A fitted model's guesses for materials that may not exist

At the ML-r2SCAN level, ScSi$_2$Sn$_2$P [F$\bar{4}$3m] shows a static relative permittivity of 17.3. At the ML-r²SCAN+U+rVV10 level, Ba$_3$VO$_5$ [I4/mcm] shows a shear modulus of 38.2 GPa.